Crystal  Functional  Remark  eWF [eV]
LaSi on amorphous Al2O3 with 7 O/nm² between them  ML-r²SCAN  a learned potential made the glass; this method failed a lab check  3.38
crystalline Nb3RuN4 in contact with amorphous HfO2, with 4.5 interfacial O atoms per nm²  ML-r²SCAN  a learned potential made the glass; this method failed a lab check  4.96
Tc3Ti on amorphous HfO2 with 2 O/nm² between them  ML-r²SCAN  a learned potential made the glass; this method failed a lab check  4.14
largely disordered Sc3Os on amorphous Al2O3  ML-r²SCAN  a learned potential made the glass; this method failed a lab check  3.37
crystalline Zr3AlN4 in contact with amorphous Al2O3  ML-r²SCAN  a learned potential made the glass; this method failed a lab check  3.95
crystalline HfTa in contact with amorphous HfO2  ML-r²SCAN  a learned potential made the glass; this method failed a lab check  3.60
PbMo in contact with amorphous ZrO2  ML-r²SCAN  a learned potential made the glass; this method failed a lab check  4.20
CaPt in contact with amorphous ZrO2, with 7 interfacial O atoms per nm²  ML-r²SCAN  a learned potential made the glass; this method failed a lab check  4.08
crystalline W3TaC4 in contact with amorphous ZrO2  ML-r²SCAN  a learned potential made the glass; this method failed a lab check  4.04
crystalline Ru3Ir in contact with amorphous HfO2, with 4.5 interfacial O atoms per nm²  ML-r²SCAN  a learned potential made the glass; this method failed a lab check  5.26
crystalline Zr3HfN4 in contact with amorphous SiO2  ML-r²SCAN  a learned potential made the glass; this method failed a lab check  3.53
Ti3Re on amorphous HfO2  ML-r²SCAN  a learned potential made the glass; this method failed a lab check  3.55
Cr3Ru in contact with amorphous HfSiO4, with 4.5 interfacial O atoms per nm²  ML-r²SCAN  a learned potential made the glass; this method failed a lab check  4.77
BaPb in contact with amorphous HfSiO4  ML-r²SCAN  a learned potential made the glass; this method failed a lab check  3.63
crystalline MoLaC2 in contact with amorphous HfO2, with 4.5 interfacial O atoms per nm²  ML-r²SCAN  a learned potential made the glass; this method failed a lab check  3.60
Ta3Cu on amorphous HfO2  ML-r²SCAN  a learned potential made the glass; this method failed a lab check  3.79
BaY on amorphous HfO2  ML-r²SCAN  a learned potential made the glass; this method failed a lab check  3.23
crystalline Hf3TaN4 on amorphous Al2O3  ML-r²SCAN  a learned potential made the glass; this method failed a lab check  4.93
Sn3Ca on amorphous HfSiO4  ML-r²SCAN  a learned potential made the glass; this method failed a lab check  3.75
crystalline Zr3WC4 in contact with amorphous Al2O3  ML-r²SCAN  a learned potential made the glass; this method failed a lab check  3.83
La3Ir in contact with amorphous SiO2  ML-r²SCAN  a learned potential made the glass; this method failed a lab check  3.02
CuRe in contact with amorphous SiO2  ML-r²SCAN  a learned potential made the glass; this method failed a lab check  4.04
SrZr in contact with amorphous Al2O3, with 7 interfacial O atoms per nm²  ML-r²SCAN  a learned potential made the glass; this method failed a lab check  3.13
crystalline Ta3AlN4 in contact with amorphous HfSiO4  ML-r²SCAN  a learned potential made the glass; this method failed a lab check  4.32
crystalline VZr on amorphous HfO2  ML-r²SCAN  a learned potential made the glass; this method failed a lab check  3.54
Ga3Ir in contact with amorphous SiO2  ML-r²SCAN  a learned potential made the glass; this method failed a lab check  4.10
crystalline AuTc in contact with amorphous HfO2  ML-r²SCAN  a learned potential made the glass; this method failed a lab check  4.60
SbTa in contact with amorphous SiO2  ML-r²SCAN  a learned potential made the glass; this method failed a lab check  4.55
largely disordered SrBe in contact with amorphous HfO2  ML-r²SCAN  a learned potential made the glass; this method failed a lab check  3.28
Ca3Os in contact with amorphous Al2O3  ML-r²SCAN  a learned potential made the glass; this method failed a lab check  3.27
Rh3Pd in contact with amorphous HfSiO4  ML-r²SCAN  a learned potential made the glass; this method failed a lab check  4.99
Hf3Ru in contact with amorphous Al2O3  ML-r²SCAN  a learned potential made the glass; this method failed a lab check  3.68